Task: estimate the ML-r2SCAN with hybrid band edges result for a-Lu₀.₆P₀.₄O₁.₁₆N₀.₅ deposited on Si (remark: a learned potential made the glass; this method failed a lab check).
Answer: CBO (Lu₀.₆P₀.₄O₁.₁₆N₀.₅ relative to Si) 2.28 eV

Task: estimate the ML-DFT (r2SCAN) result for melt-quenched amorphous Ti₅₄C₄₂H₄ (2.418 g/cm3) (remark: a learned potential made the glass).
Answer: static k value 16.5

Task: estimate the ML-r2SCAN+rVV10 result for trigonal HoSeF (P3₂21, trigonal).
Answer: average electron effective mass 1.00 m_0

Task: estimate the ML-r2SCAN+U+rVV10 result for monoclinic KYb₅I₁₂ (C2/m, monoclinic).
Answer: ΔH_f -1.72 eV per atom

Q: What does ML-r2SCAN+rVV10 give for CuPd(110) on top of TiSi₂(010) (C49 structure) (remark: this method failed a lab check)?
A: The separation work is 3.67 J/m2.

Q: What does ML-r2SCAN with HSE06 band edges give for the CoSn₂/GaP(110) interface (remark: this method failed a lab check)?
A: The electron injection barrier is 1.30 eV.

Q: What does ML-DFT (r2SCAN) give for amorphous Zr67B21Co12 (remark: a learned potential made the glass)?
A: The mass density is 6.55 g/cm^3.

Q: What does ML-DFT (r2SCAN) give for a (110) slab of tetragonal CaLa₃Ga₄ (P4/mmm, tetragonal)?
A: The surface energy per unit area is 0.89 J/m2.

Task: estimate the ML-r2SCAN+rVV10 result for a film of Ti₃InN(100) on TaGe₂(0001) (remark: this method failed a lab check).
Answer: ideal work of separation (W_sep) 3.73 J/m2

Q: What does ML-HSE06 on a learned potential's paths give for O vacancy diffusion in monoclinic MgTeO₄ (P2₁/c, monoclinic) (ion charge: -2, path: the easiest)?
A: The migration energy ΔE_m is 1.18 eV.

Q: What does ML-r2SCAN+U+rVV10 give for Fr2KCrBr6 (Fm-3m)?
A: The average electron effective mass is 2.8 m_0.

Task: estimate the ML-r2SCAN+U result for monoclinic Ca₅Fe₄O₉ (Cm, monoclinic).
Answer: compression modulus 125 GPa